* TaS2(0001) [P63/mmc]/Cs2O(0001) [R-3m] interface: ML-r²SCAN+rVV10 with HSE06 band edges (remark: this method failed a lab check) E_c − E_F at the interface 1.7 eV
* Sr3Al2FeGe3Pd6 [No. 38]: ML-DFT (r2SCAN) ω_p 2.7 eV